Formula, Space group, Case, Method, Remark, Result
MoNi3As3, Pbam, (010) surface, ML-RPBE, -, CO adsorption energy (RPBE) -1.2 eV
Ni(001) on top of TaN-terminated Ta2N(11−21), -, -, ML-r2SCAN+rVV10, this method failed a lab check, work of separation 4.6 J/m2
LaScO3 (lanthanum scandium oxide), Pnma, "lanthanum–scandium anti-site defect pair, charge: 0", ML-DFT-r2SCAN, -, close anti-site pair energy 3.3 eV
Ti(H2PO4)(PO4) (titanium(IV) hydrogen phosphate), P21/c, -, ML-r2SCAN+rVV10, -, electron effective mass m* 7 m0